Machine-learning estimates for materials that may not exist (not first-principles results)

ordered Sr₀.₇₅Ca₀.₂₅F₂ (space group I4/mmm) by ML-r²SCAN → static εr 7
KCd₂Cl₅ (space group I4/mcm) by ML-r2SCAN and r2SCAN+rVV10 → static εr 9
AlBSbAsO₆ (space group P2₁/m) by ML-r2SCAN and r2SCAN+rVV10 → static εr 8
NaGePO₄ (space group Pnma) by ML-r2SCAN+U and HSE06 → static εr 8